Machine-learning estimates, not calculations

crystal & symmetry & case & functional & remark & result \\
\hline
HfZrO4 & Pc & F atom occupying an O site beside Ca in place of one Hf atom, an ordered alloy & surrogate HSE06 & shallow levels aren't counted & transition level above valence band (+1/-1) 1 eV \\
α-Al2O3 & R-3c & substitutional B on the Al sublattice next to B replacing an Al atom & ML-estimated HSE06 & shallow levels aren't counted & ε(0/-2) referenced to the valence band edge 6.48 eV \\
monoclinic HfO2 & P21/c & Y substituting for Hf beside a S atom occupying an O site & ML-estimated HSE06 & shallow levels aren't counted & transition level above valence band (+3/+1) 1.7 eV \\
β-Si3N4 & - & Na_Si substitution paired with substitutional Si on the N sublattice & ML-estimated HSE06 & shallow levels aren't counted & +2/+1 ionization level above the VBM 1.18 eV \\
4H-SiC & - & Mn at an interstitial site in the first coordination shell of Cl at a site normally held by Si & ML-estimated HSE06 & shallow levels aren't counted & transition level above valence band (-1/-2) 3.05 eV \\
rutile SnO2 & - & complex of Zr substituting for Sn and a single Sr atom replacing Sn at nearest-neighbour separation & ML-predicted HSE06 & shallow levels aren't counted & thermodynamic 0/-1 level above the valence band 0.95 eV \\
bulk 2H-WS2 & - & Ta-on-W substitution next to an extra Mn atom between lattice sites & estimated HSE06 & shallow levels aren't counted & ε(+1/0) − E_V 1.17 eV \\
alpha-SnO & P4/nmm & nearest-neighbor pair of substitutional Cl on the O sublattice and As in place of one Sn atom & surrogate HSE06 & shallow levels aren't counted & ε(+2/0) referenced to the valence band edge 0.12 eV \\